Estimates from a network trained on simulations for known or invented materials (not simulated directly):

At the ML-r2SCAN+rVV10 with HSE06 band edges level, hexagonal Si₃N₄(101̄0) grown on cubic AlSb(110) shows a VBM of Si₃N₄ relative to AlSb of -1.84 eV.
According to ML-r2SCAN+rVV10 with HSE06 band edges, cubic ZnAl₂O₄(100) grown on cubic ZnSe(100) has a VBM of ZnAl₂O₄ relative to ZnSe of -2.52 eV.
At the ML-r2SCAN+rVV10 with HSE06 band edges level, P63/mmc MoSe2(0001) on I-42d ZnSnP2(100) shows a VBM of MoSe₂ relative to ZnSnP₂ of 0.16 eV.
At the ML-r2SCAN+rVV10 with HSE06 band edges level, cubic ScN(100) grown on rhombohedral MgAl₂Se₄(0001) shows a VBM of ScN relative to MgAl₂Se₄ of 1.24 eV.
According to ML-r2SCAN+rVV10 with HSE06 band edges, hexagonal ZnO(112̄0) grown on orthorhombic Ca₂GeO₄(010) has a VBM of ZnO relative to Ca₂GeO₄ of 0.69 eV.
At the ML-r2SCAN+rVV10 with HSE06 band edges level, orthorhombic SrN₆(001) grown on trigonal Ho₂O₂Se(0001) (remark: 4f levels left out) shows a VBM of SrN₆ relative to Ho₂O₂Se of -2.15 eV.
According to ML-r2SCAN+rVV10 with HSE06 band edges, rhombohedral RbTbSe₂(101̄1) grown on cubic BaSnO₃(110) (remark: 4f levels left out) has a VBM of RbTbSe₂ relative to BaSnO₃ of 2.31 eV.
At the ML-r2SCAN+rVV10 with HSE06 band edges level, cubic GaSb(110) grown on cubic CsF(110) shows a VBM of GaSb relative to CsF of 4.70 eV.
According to ML-r2SCAN+rVV10 with HSE06 band edges, hexagonal GaN(112̄0) grown on cubic Dy₂O₃(110) (remark: 4f levels left out) has a VBM of GaN relative to Dy₂O₃ of 1.25 eV.
At the ML-r2SCAN+rVV10 with HSE06 band edges level, P4/nmm PrSF(001) on Pbam Bi2Al4O9(100), fit 2 (remark: 4f levels left out) shows a VBM of PrSF relative to Bi₂Al₄O₉ of -0.94 eV.
According to ML-r2SCAN+rVV10 with HSE06 band edges, rhombohedral Ba₃Nb₂O₈(011̄5) grown on orthorhombic Ca₂Ge(100) has a VBM of Ba₃Nb₂O₈ relative to Ca₂Ge of -5.23 eV.
At the ML-r2SCAN+rVV10 with HSE06 band edges level, cubic NaF(100) grown on cubic La₂O₃(110) shows a VBM of NaF relative to La₂O₃ of -3.25 eV.
At the ML-r2SCAN+rVV10 with HSE06 band edges level, tetragonal LuPO₄(100) grown on trigonal CaCd₂P₂(0001) shows a VBM of LuPO₄ relative to CaCd₂P₂ of -4.50 eV.
According to ML-r2SCAN+rVV10 with HSE06 band edges, monoclinic NdS₂(100) grown on orthorhombic SrBi₂Ta₂O₉(100) (remark: 4f levels left out) has a VBM of NdS₂ relative to SrBi₂Ta₂O₉ of 2.25 eV.
At the ML-r2SCAN+rVV10 with HSE06 band edges level, P41212 MgAs4(101) on P42/mnm MgF2(101) shows a VBM of MgAs₄ relative to MgF₂ of 5.87 eV.
At the ML-r2SCAN+rVV10 with HSE06 band edges level, tetragonal BaMoO₄(001) grown on cubic ScNiSb(110) shows a VBM of BaMoO₄ relative to ScNiSb of -4.77 eV.
According to ML-r2SCAN+rVV10 with HSE06 band edges, orthorhombic Zn₂PN₃(100) grown on cubic CaO(100) has a VBM of Zn₂PN₃ relative to CaO of 1.03 eV.
At the ML-r2SCAN+rVV10 with HSE06 band edges level, trigonal SrMg₂Bi₂(0001) grown on cubic BeSe(110) shows a VBM of SrMg₂Bi₂ relative to BeSe of 2.63 eV.
According to ML-r2SCAN+rVV10 with HSE06 band edges, orthorhombic LaYO₃(100) grown on cubic Tm₂O₃(110) (remark: 4f levels left out) has a VBM of LaYO₃ relative to Tm₂O₃ of -0.05 eV.
According to ML-r2SCAN+rVV10 with HSE06 band edges, cubic MgSe(100) grown on hexagonal AlN(101̄0) has a VBM of MgSe relative to AlN of 1.13 eV.
At the ML-r2SCAN+rVV10 with HSE06 band edges level, tetragonal La₂O₂Te(103) grown on cubic BP(110) shows a VBM of La₂O₂Te relative to BP of 0.28 eV.
According to ML-r2SCAN+rVV10 with HSE06 band edges, I41/amd HfSiO4(110) on F-43m BN(110) has a VBM of HfSiO₄ relative to BN of -2.31 eV.
According to ML-r2SCAN+rVV10 with HSE06 band edges, monoclinic NdS₂(010) grown on cubic BaSnO₃(100), fit 2 (remark: 4f levels left out) has a VBM of NdS₂ relative to BaSnO₃ of 2.56 eV.
At the ML-r2SCAN+rVV10 with HSE06 band edges level, orthorhombic Ag₂GeS₃(100) grown on orthorhombic Zn₂SnO₄(010) [spinel (110)], fit 3 shows a VBM of Ag₂GeS₃ relative to Zn₂SnO₄ of 1.24 eV.